* Ni host with H solute at T = 650 K: ML-r2SCAN segregation free energy at grain boundaries (ΔF_seg) -0.3 eV
* Ca in Ru at 450 K: ML-r2SCAN segregation free energy at grain boundaries (ΔF_seg) -1.2 eV